These calculated values have been blurred a little, so none is exact

approximate HSE06 gives Al at a site normally held by Hf and one Al atom in place of a host Zr atom on neighbouring sites in HfZrO4 (Pc) (an ordered alloy) (remark: the host may rearrange around Al_Hf–Al_Zr(0)) a distance of the 0/-2 level below the conduction band of 3.87 eV.
approximate HSE06 predicts that Mg on Zr's site next to N on O's site in monoclinic ZrO2 (remark: Mg_Zr–N_O(+5) has rearranged away from the named sites; Mg_Zr–N_O(+5) may not be converged) has a ε(+5/+3) measured down from the conduction band edge of 4.13 eV.